Machine-learning estimates (not first-principles results).

| Crystal | Space group | Case | Method | Remark | Result |
|---|---|---|---|---|---|
| LaAu4In2Al | Cm | - | ML-DFT (r2SCAN) | - | plasma frequency 4.40 eV |
| a-HfO2 with a largely disordered PtTi metal gate, with 2 interfacial O atoms per nm² | - | - | ML-DFT (r2SCAN) | a learned potential made the glass | unrelaxed work of separation 4.09 J/m² |
| GaCoAl2 | Fm-3m | - | ML-DFT (r2SCAN) | - | estimated band gap 0.00 eV |
| BaScPt4Al2 | P-6m2 | Ba_Sc + Sc_Ba antisite pair, charge: 0 | ML-DFT (r2SCAN) | - | energy to exchange two nearby atoms 2.25 eV |